Calculated results with some random noise added

crystal & space group & system & method & remark & ε(-1/-3) − E_V [eV] \\
\hline
monoclinic HfO2 & P21/c & complex of a Sn_Hf substitution and interstitial F & approximate HSE06 & Sn_Hf–F_i can rearrange into a lower defect & 4.6 \\